## orthorhombic silver thiogallate, Si(Ga)
ML-DFT-HSE06 results
remark: further charges may be stable
(+/0) CTL above the VBM: 2.4 eV

## trigonal BaBiSbO6 (P-31c, no. 163), H(i)
ML-DFT-HSE06 results
remark: further charges may be stable
(+/0) CTL above the VBM: 2.8 eV